Neural-network predictions for materials that may not exist (not first-principles results):

Calculations on K2Mo3O10 in C2/c with ML-DFT (r2SCAN) yield a vibrational part of the static dielectric constant of 5.0.